Surrogate-model predictions

TlInS2(10-10) (P63/mmc) covered by Ti6Ge5(010) (Ibam) was studied in surrogate r²SCAN+rVV10 (remark: this method failed a lab check: work of separation), where its work of separation equals 1.16 J/m².
Sc5Si3(0001) (P63/mcm) covered by Rh(111) (Fm-3m) was studied in surrogate r²SCAN+rVV10, where its work of separation equals 4.32 J/m².
Within surrogate r²SCAN+rVV10, Pm-3m LaPb3(110) on P4/mbm Nb3Si2(110) is found to have a work of separation of 2.61 J/m².
Be(0001) (P63/mmc) covered by MnIr(110) (P4/mmm) was studied in surrogate r²SCAN+rVV10, where its work of separation equals 4.27 J/m².